crystal, space group, theory, mass-specific isochoric heat capacity at 298 K [J g⁻¹ K⁻¹]
MgAlSi2, "P-3m1, trigonal", ML-r²SCAN, 0.797
CoMnPO6, C2/c, ML-r2SCAN+U, 0.617
SrGe2O5, "P-1, triclinic", ML-r²SCAN, 0.472
Mn3Ag3Ge3Pd18Se12S16, "Imma, orthorhombic", ML-r²SCAN, 0.311
Sc2H3As3O9, "Pnma, orthorhombic", ML-r²SCAN, 0.608
Ca2Zn2As3, C2/m, ML-r²SCAN, 0.383
NaYCoWO6, "P2_1, monoclinic", ML-r2SCAN+U, 0.429
CoWAsO6, "C2/c, monoclinic", ML-r2SCAN+U, 0.395
HfTi2C3, "P-3m1, trigonal", ML-r²SCAN, 0.343
Y3MnBS7, "P6_3, hexagonal", ML-r²SCAN, 0.478
Ca6RuO8, Fm-3m, ML-r²SCAN, 0.645
CaY2Se4, Imma, ML-r²SCAN, 0.314
MgInGaO4, "Imma, orthorhombic", ML-r2SCAN+U, 0.487
CaSc2Si2, "Cmce, orthorhombic", ML-r²SCAN, 0.613
LiLaS2, "P2_1/c, monoclinic", ML-r²SCAN, 0.437
MnTeO4, "C2/m, monoclinic", ML-r2SCAN+rVV10, 0.457
Ti2BN, "P4/mmm, tetragonal", ML-r²SCAN, 0.589
CuZnIn2Ga2O8, "Pm, monoclinic", ML-r²SCAN, 0.435
MnCuN3, "R3c, rhombohedral", ML-r²SCAN, 0.591
K2AuBi, Cmcm, ML-r2SCAN+rVV10, 0.202
Fe3Mg(OH)6F2, "P-3m1, trigonal", ML-r2SCAN+rVV10, 0.848
PdSe2, "Pbca, orthorhombic", ML-r2SCAN+rVV10, 0.266
Mn3PbO8, "P6_3mc, hexagonal", ML-r2SCAN+U, 0.418
Mg3Ge, "P6_3/mmc, hexagonal", ML-r²SCAN, 0.643